Surrogate-model predictions

ML-predicted r2SCAN+rVV10 predicts that Pbca PdS2(001) with a P212121 ZnO2H2(001) overlayer has an ideal work of separation (W_sep) of 0.3 J/m2.
ML-predicted r2SCAN+rVV10 predicts that F-43m SiC(110) with a Cmc21 K2Se3(100) overlayer has an ideal work of separation (W_sep) of 1 J/m2.
ML-predicted r2SCAN+rVV10 gives I4/mcm Nb5Si3(110) on Im-3m Ir3Ge7(110) an ideal work of separation (W_sep) of 3.6 J/m2.
ML-predicted r2SCAN+rVV10 predicts that Im-3m W(100) with a P63/mmc Tc(0001) overlayer has an ideal work of separation (W_sep) of 5.6 J/m2.
ML-predicted r2SCAN+rVV10 gives P6/mmm LaZn5(10-10) on I4/mmm Ba2SnO4(001) (remark: this method failed a lab check: work of separation) an ideal work of separation (W_sep) of 1.2 J/m2.
ML-predicted r2SCAN+rVV10 gives Pm-3m LaSn3(111) on C2/m NbAs2(20-1) an ideal work of separation (W_sep) of 1.6 J/m2.
ML-predicted r2SCAN+rVV10 gives Pnnm CaBr2(010) with an I4/mmm In(110) overlayer (remark: this method failed a lab check: work of separation) an ideal work of separation (W_sep) of 0.2 J/m2.
ML-predicted r2SCAN+rVV10 predicts that P21/c Co2Al9(001) with an Immm Ti3B4(001) overlayer has an ideal work of separation (W_sep) of 3.7 J/m2.
ML-predicted r2SCAN+rVV10 predicts that Hf(0001) on VSi2(0001) (C40 structure) (remark: this method has passed no lab check, and failed one on pairs that react) has a separation work of 4.4 J/m2.
ML-predicted r2SCAN+rVV10 gives P213 PdGa(110) on I23 Bi12GeO20(110) (remark: this method failed a lab check: work of separation) an ideal work of separation (W_sep) of 1.1 J/m2.
ML-predicted r2SCAN+rVV10 gives P4/mbm RbAlF4(001) on Fd-3m Y2Ti2O7(100) an ideal work of separation (W_sep) of 0.2 J/m2.
ML-predicted r2SCAN+rVV10 gives P-3m1 SrMg2Sb2(0001) with a R-3c AlF3(0001) overlayer an ideal work of separation (W_sep) of 0.9 J/m2.
ML-predicted r2SCAN+rVV10 predicts that Fm-3m RbI(110) with a R-3c GaF3(01-12) overlayer has an ideal work of separation (W_sep) of 0.4 J/m2.
ML-predicted r2SCAN+rVV10 predicts that I4/mcm Ir3Si(101) with an I4/mmm NbPd3(001) overlayer has an ideal work of separation (W_sep) of 5.3 J/m2.
ML-predicted r2SCAN+rVV10 gives P21 HfZrO4(001) [ferroelectric hafnia (100)] on Pm-3m Sr3BiN(100) an ideal work of separation (W_sep) of 2 J/m2.
ML-predicted r2SCAN+rVV10 predicts that P6/mmm SrAg5(0001) with a P-3m1 Sb2Te(0001) overlayer has an ideal work of separation (W_sep) of 1 J/m2.